## NbAg3Se2S2 in Cmm2, No. 35
ML-r2SCAN+rVV10 results
remark: without LO-TO splitting
top zone-centre optical mode: 384 cm⁻¹